Machine-learning estimates, not calculations

| Crystal | Symmetry | System | Method | Remark | Result |
|---|---|---|---|---|---|
| o-hafnium(IV) oxide | Pca2_1 | complex of calcium at the hafnium position and zirconium at the hafnium position | ML-predicted HSE06 hybrid DFT | shallow levels aren't counted | transition level ε(+1/0) measured from the VBM 0.49 eV |
| c-diindium trioxide | - | complex of sodium at the indium position and a hydrogen interstitial defect | surrogate HSE06 hybrid DFT | - | complex binding energy for Na_In⁻² + H_i⁺¹ ⇌ (Na_In–H_i)⁻¹ (positive if bound) 1.39 eV |
| wurtzite GaN | P63mc | Al on Ga's site next to Cu on Ga's site | ML-predicted HSE06 hybrid DFT | - | complex binding energy for neutral pair from neutral constituents (positive if bound) 0.04 eV |
| hafnium zirconate | Pc | complex of aluminum at the hafnium position and lutetium at the hafnium position, atomically ordered alloy | ML-predicted HSE06 hybrid DFT | - | complex binding energy for Al_Hf⁺¹ + Lu_Hf⁰ ⇌ (Al_Hf–Lu_Hf)⁺¹ (positive if bound) 1.28 eV |
| B4 zinc monoxide | - | complex of silver at the zinc position and titanium at the zinc position | estimated HSE06 hybrid DFT | shallow levels aren't counted | transition level ε(+2/+1) measured down from the CBM 2.21 eV |
| diamond-cubic germanium | - | germanium-vacancy-assisted migration of germanium-site ruthenium, charge state -1 | ML-estimated r2SCAN meta-GGA | - | migration barrier 1.05 eV |
| zinc-blende cadmium(II) telluride | F-43m | complex of magnesium at the cadmium position and a tellurium vacancy | estimated HSE06 hybrid DFT | shallow levels aren't counted | transition level ε(+2/0) measured from the VBM 1.09 eV |
| β-gallium sesquioxide | - | Te_i migration, charge state +6 | ML-predicted r2SCAN meta-GGA | - | migration barrier 2.43 eV |
| zirconium(IV) silicate | I4_1/amd | complex of germanium at the zirconium position and selenium at the oxygen position | surrogate HSE06 hybrid DFT | shallow levels aren't counted | transition level ε(+1/0) measured from the VBM 1.44 eV |
| CoSi2 | Fm-3m | K migration by the vacancy mechanism, fluorite-type, on Co's site, paired with a vacancy of Co | estimated r2SCAN meta-GGA | - | migration barrier 2.88 eV |
| antiferrodistortive strontium titanium trioxide | - | complex of nitrogen at the oxygen position and yttrium at the titanium position | surrogate HSE06 hybrid DFT | - | complex binding energy for N_O⁻¹ + Y_Ti⁻¹ ⇌ (N_O–Y_Ti)⁻² (positive if bound) -0.37 eV |
| wurtzite aluminium nitride | P6_3mc | complex of beryllium at the aluminum position and tin at the aluminum position | ML-estimated HSE06 hybrid DFT | shallow levels aren't counted | transition level ε(0/-2) measured from the VBM 4.96 eV |